crystal; functional; remark; n-type Schottky barrier [eV]
single-layer palladium diselenide on a molybdenum (110) electrode; ML-r2SCAN+rVV10 with HSE06 band edges; this method failed a lab check; 1.12
single-layer antimony telluride on a tungsten disilicide (110) electrode; ML-r2SCAN+rVV10 with HSE06 band edges; this method failed a lab check; -0.22
single-layer molybdenum ditelluride on a molybdenum disilicide (110) electrode; ML-r2SCAN+rVV10 with HSE06 band edges; this method failed a lab check; 0.51
single-layer tin selenide on an iridium oxide (110) electrode; ML-r2SCAN+rVV10 with HSE06 band edges; this method failed a lab check; 0.90
single-layer palladium disulfide on a tungsten disilicide (110) electrode; ML-r2SCAN+rVV10 with HSE06 band edges; this method failed a lab check; 0.72
monolayer SnO on ZrC(100); ML-r2SCAN+rVV10 with HSE06 band edges; this method failed a lab check; 1.81
monolayer Bi2Te3 on Ti(0001); ML-r2SCAN+rVV10 with HSE06 band edges; this method failed a lab check; -0.61
single-layer germanium selenide on a copper (100) electrode; ML-r2SCAN+rVV10 with HSE06 band edges; this method failed a lab check; 0.81